Estimated by a model fitted to DFT

P63/mmc Be(0001) on Pm-3m CoGa(110); surrogate r2SCAN+rVV10; work of separation 3.5 J/m²
R-3m Bi2Te2Se(0001) on Fm-3m CeO2(111); surrogate r2SCAN+rVV10; work of separation 0.3 J/m²
PdSi(101)/La2O2S(0001) stack; surrogate r2SCAN+rVV10 (remark: this method failed a lab check: work of separation); work of separation 1.1 J/m²
BaAg2(112)/TaRu(101) stack; surrogate r2SCAN+rVV10; work of separation 2.3 J/m²
NdSb(100)/K2Se(110) stack; surrogate r2SCAN+rVV10 (remark: this method failed a lab check: work of separation); work of separation 0.5 J/m²
NiSb2(101)/Li(100) stack; surrogate r2SCAN+rVV10; work of separation 1.8 J/m²
CuAu(001)/Ge2Sb2Te5(0001) stack; surrogate r2SCAN+rVV10 (remark: this method failed a lab check: work of separation); work of separation 1.4 J/m²
interface between Tl(0001) and monazite-structured LaPO4(001); surrogate r2SCAN+rVV10 (remark: this method failed a lab check: a work of adhesion's change between two substrates); work of separation 0.4 J/m²